Values estimated by a neural network for known or invented materials (not simulated directly):

compound; symmetry; case; theory; result
MoGaO4; I41/amd; -; ML-r2SCAN+U; estimated VBM–CBM gap 1.7 eV
La6Ir3Cu; P-3m1; neutral Ir vacancy, Ir-rich; ML-DFT-r2SCAN; ΔEf 1.9 eV